Formula & Space group & Functional & Reflectance (633 nm) [%] \\
\hline
BaInNi4 & F-43m & ML-r2SCAN meta-GGA & 59.6 \\
MoRu$_{2}$Cu & Cmcm & ML-r2SCAN meta-GGA & 66.1 \\